crystal & symmetry & method & birefringence Δn \\
\hline
Bi3NaSe5 & C2/c & ML-r²SCAN, of the electrons alone, at long wavelengths & 0.59 \\
InLa2NaO6 & P2_1/c & ML-r²SCAN and HSE06 & 0.07 \\
Sn3AlBaSbS7 & P-1 & ML-r²SCAN and r²SCAN+rVV10 & 0.35 \\
BiAg2TlO2Se2 & P4mm & ML-r2SCAN & 0.20 \\
Mn2SrO3 & Immm & ML-r²SCANh, of the electrons alone, at long wavelengths & 0.03 \\
CuCo3KF11 & P-1 & ML-r²SCAN+U and HSE06 & 0.18 \\
MgRe2N4 & R3 & ML-r2SCAN & 0.53 \\
ZrMoO5 & C2/c & ML-r²SCANh, of the electrons alone, at long wavelengths & 0.19 \\